Estimates from a network trained on simulations:

compound	symmetry	method	remark	result
Na9CeTe6	I4/m	ML-r2SCAN+rVV10 and PBEsol	-	ion-clamped dielectric constant 5.02
ZnSrS2	P4/mbm	ML-r2SCAN and r2SCAN+rVV10	-	static relative permittivity 15.0
PdNi2	Ccce	ML-r2SCAN	-	elastic shear modulus 75 GPa
amorphous SiO2/HfO2 with an oxide layer of 50% Lu and 50% Th	-	ML-r2SCAN	a learned potential made the glass; this method failed a lab check; the HfO2 is largely crystalline	threshold voltage shift ΔV_th -0.285 V